Estimates, from a fitted model

# ML-estimated optical refractive index; ML-estimated bulk modulus [GPa]
PH4PdF3 is 1.65 20.0
Cs2Ca2Se3O12 is 1.59 29.8
Fe1.05Mn0.01Ge0.96H6O5.6S0.4 is 1.71 60
Nb0.28Ta0.72BO4 is 2.21 274
Sr3MnTa2O9 is 2.03 148
CeScS3 is 2.69 85
Mg5Zn7Ge3H6O21 is 1.70 87
Ca2Cr3Ag2O12 is 2.20 65
Cs0.96Na0.04AlGeO4 is 1.62 46.6
Tl0.95In0.05CdCl3 (Pbca, No. 61) is 1.91 22.8
Ba2Fe0.08Tl1.92O5 is 2.24 89
F2 is 1.41 4.01
Rb0.2Cs0.8Cl is 1.61 17.9
K2H6Pt is 1.68 16.0
Mg2Cu(PO4)2 is 1.65 78
Zn2GeS4 is 2.32 53